non-crystalline Si26.2Al9.8Y1.5O48.7N13.7 / ML-r²SCAN (remark: a learned potential made the glass) / energy of formation per atom -2.51 eV atom⁻¹
amorphous As66Al34 oxynitride with 32% N / ML-r²SCAN (remark: a learned potential made the glass) / energy of formation per atom -1.74 eV atom⁻¹
non-crystalline germanium-tellurium-sulfur (34 at.% Ge, 13 at.% Te and 53 at.% S) / ML-r²SCAN+D3 (remark: a learned potential made the glass) / energy of formation per atom -0.20 eV atom⁻¹
non-crystalline gallium-silicon-tellurium (9 at.% Ga, 9 at.% Si and 82 at.% Te) / ML-r²SCAN+D3 (remark: a learned potential made the glass) / energy of formation per atom 0.01 eV atom⁻¹